Surrogate-model predictions

Task: estimate the surrogate r²SCAN+rVV10 result for Nb2Se(001) on ScPt(110).
Answer: ideal work of separation (W_sep) 1.62 J/m^2

Q: What does surrogate r²SCAN+rVV10 give for Pm-3m CsCl(110) on P-421m BaS3(001)?
A: The ideal work of separation (W_sep) is 0.18 J/m^2.

Task: estimate the surrogate r²SCAN+rVV10 result for Ibam Ti6Ge5(010) on Fm-3m Pt(100).
Answer: ideal work of separation (W_sep) 4.91 J/m^2

Q: What does surrogate r²SCAN+rVV10 give for I4/mcm Fe2B(001) on Pnma SrCO3(101) (remark: this method failed a lab check: work of separation)?
A: The ideal work of separation (W_sep) is 0.68 J/m^2.

Q: What does surrogate r²SCAN+rVV10 give for TaO2(110) on PtTe(0001)?
A: The ideal work of separation (W_sep) is 0.63 J/m^2.

Q: What does surrogate r²SCAN+rVV10 give for HfTe2(0001) on Mo(111)?
A: The ideal work of separation (W_sep) is 1.56 J/m^2.

Task: estimate the surrogate r²SCAN+rVV10 result for Cu3Au(111) on a B-terminated aluminium diboride-structured HfB2(0001) substrate (remark: this method has passed no lab check, and failed one on pairs that react).
Answer: separation work 3.61 J/m^2

Q: What does surrogate r²SCAN+rVV10 give for TiN(100) on AlTi4N3(0001)?
A: The ideal work of separation (W_sep) is 3.15 J/m^2.

Task: estimate the surrogate r²SCAN+rVV10 result for LaZn(100) on MnIr(101).
Answer: ideal work of separation (W_sep) 3.13 J/m^2

Task: estimate the surrogate r²SCAN+rVV10 result for P63/mmc Pt2Si3(0001) on Pbam Ru5Si3(010).
Answer: ideal work of separation (W_sep) 3.49 J/m^2

Task: estimate the surrogate r²SCAN+rVV10 result for BaGeF6(01-12) on SrCl2(110).
Answer: ideal work of separation (W_sep) 0.63 J/m^2

Q: What does surrogate r²SCAN+rVV10 give for TaN(11-20) (P-6m2) on Zr3Al3C5(0001)?
A: The ideal work of separation (W_sep) is 3.26 J/m^2.

Q: What does surrogate r²SCAN+rVV10 give for Ti3AlC2(0001) on Ta2GaC(0001)?
A: The ideal work of separation (W_sep) is 5.38 J/m^2.

Task: estimate the surrogate r²SCAN+rVV10 result for HoHg(110) on LiCl(100) (remark: this method failed a lab check: work of separation).
Answer: ideal work of separation (W_sep) 0.56 J/m^2

Q: What does surrogate r²SCAN+rVV10 give for Pnma Pt2Ge3(100) on Pm-3m TbZn(110)?
A: The ideal work of separation (W_sep) is 3.03 J/m^2.

Q: What does surrogate r²SCAN+rVV10 give for Y2Ti2O7(100) on GaF3(01-12)?
A: The ideal work of separation (W_sep) is 1.38 J/m^2.

Q: What does surrogate r²SCAN+rVV10 give for Pm-3m FeNi3(110) on I4/mmm BaO2(001) (remark: this method failed a lab check: work of separation)?
A: The ideal work of separation (W_sep) is 3.22 J/m^2.

Q: What does surrogate r²SCAN+rVV10 give for I4/mcm CoSn2(101) on P-6m2 MoP(0001)?
A: The ideal work of separation (W_sep) is 3.54 J/m^2.

Task: estimate the surrogate r²SCAN+rVV10 result for As2SO6(001) on SrMg2As2(0001).
Answer: ideal work of separation (W_sep) 0.65 J/m^2

Task: estimate the surrogate r²SCAN+rVV10 result for YSe(100) on CoSn2(101).
Answer: ideal work of separation (W_sep) 1.36 J/m^2

Q: What does surrogate r²SCAN+rVV10 give for Ti(10-10) on Pt(100)?
A: The ideal work of separation (W_sep) is 6.47 J/m^2.

Q: What does surrogate r²SCAN+rVV10 give for Rh(110) on FeP2(001) (remark: this method failed a lab check: work of separation)?
A: The ideal work of separation (W_sep) is 4.19 J/m^2.

Task: estimate the surrogate r²SCAN+rVV10 result for Pnma NiSi(001) on Fm-3m Li3Sb(100) (remark: this method failed a lab check: work of separation).
Answer: ideal work of separation (W_sep) 1.74 J/m^2

Q: What does surrogate r²SCAN+rVV10 give for TiSe2(0001) on TiAl3(112)?
A: The ideal work of separation (W_sep) is 1.11 J/m^2.

Q: What does surrogate r²SCAN+rVV10 give for ZnGeO3(0001) on GaSb(111)A?
A: The ideal work of separation (W_sep) is 0.83 J/m^2.

Task: estimate the surrogate r²SCAN+rVV10 result for Sr(10-10) on TiC(100).
Answer: ideal work of separation (W_sep) 1.51 J/m^2

Task: estimate the surrogate r²SCAN+rVV10 result for Ca(111) on MgV2O6(001) (remark: this method failed a lab check: work of separation).
Answer: ideal work of separation (W_sep) 2.5 J/m^2

Task: estimate the surrogate r²SCAN+rVV10 result for ScNi2(100) on ZrGeO4(001) (remark: this method failed a lab check: work of separation).
Answer: ideal work of separation (W_sep) 2.88 J/m^2

Task: estimate the surrogate r²SCAN+rVV10 result for Ac(100) on Al(110).
Answer: ideal work of separation (W_sep) 2.16 J/m^2

Task: estimate the surrogate r²SCAN+rVV10 result for SrHfO3(010) on CuSbS2(001).
Answer: ideal work of separation (W_sep) 0.75 J/m^2

Task: estimate the surrogate r²SCAN+rVV10 result for P6/mmm HfB2(10-11) on Fm-3m TaN(100).
Answer: ideal work of separation (W_sep) 3.15 J/m^2

Q: What does surrogate r²SCAN+rVV10 give for t-HfO2(100) on La2O2Se(0001)?
A: The ideal work of separation (W_sep) is 2.01 J/m^2.